Estimated by a model fitted to DFT

ML-r2SCAN+rVV10 gives P63/mmc NiSb(10-10) on P63/mmc Ti2GaN(0001) an ideal work of separation (W_sep) of 3.1 J m⁻². ML-r2SCAN+rVV10 predicts that P-3m1 Co2AlSi2(11-20) on Im-3 IrSb3(110) (remark: this method failed a lab check: work of separation) has an ideal work of separation (W_sep) of 2.2 J m⁻². ML-r2SCAN+rVV10 predicts that a V (110) coating on TaN (110) (rock salt structure) (remark: this method has passed no lab check, and failed one on pairs that react) has a separation work of 4.9 J m⁻². ML-r2SCAN+rVV10 predicts that P63/mcm Ti5Si3(0001) on Fm-3m Rb2PbCl6(111) (remark: this method failed a lab check: work of separation) has an ideal work of separation (W_sep) of 2.9 J m⁻². ML-r2SCAN+rVV10 gives the cubic TiN (100)/tetragonal MgGeP2 (001) interface (remark: this method failed a lab check: work of separation) an ideal work of separation (W_sep) of 1.1 J m⁻². ML-r2SCAN+rVV10 predicts that the cubic Ir (111)/hexagonal Zr (0001) interface has an ideal work of separation (W_sep) of 5.9 J m⁻². ML-r2SCAN+rVV10 predicts that the cubic Ca (111)/tetragonal CsN3 (100) interface (remark: this method failed a lab check: work of separation) has an ideal work of separation (W_sep) of 0.6 J m⁻². ML-r2SCAN+rVV10 gives the cubic Cu (110)/orthorhombic AgCd2GaS4 (100) interface (remark: this method failed a lab check: work of separation) an ideal work of separation (W_sep) of 1.6 J m⁻². ML-r2SCAN+rVV10 gives the tetragonal Sn (100)/monoclinic Nb6C5 (110) interface an ideal work of separation (W_sep) of 2.2 J m⁻². ML-r2SCAN+rVV10 gives the InSe (0001) (P-6m2)/cubic SrF2 (111) interface an ideal work of separation (W_sep) of 0.3 J m⁻². ML-r2SCAN+rVV10 gives the hexagonal MoC (11-20)/tetragonal NbAs (001) interface an ideal work of separation (W_sep) of 4.6 J m⁻². ML-r2SCAN+rVV10 gives the orthorhombic InS (100)/orthorhombic RuAl2 (001) interface an ideal work of separation (W_sep) of 1.3 J m⁻².